Estimated by a model fitted to DFT

crystal & case & functional & result \\
\hline
zinc-blende GaP & -3 state of vacancy-mediated Y_Ga (V_Ga partner) & estimated r2SCAN & activation energy for migration 2.31 eV \\
4H-SiC & interstitial vanadium diffusion, charge state +1 & ML-estimated r²SCAN & migration barrier 3.11 eV \\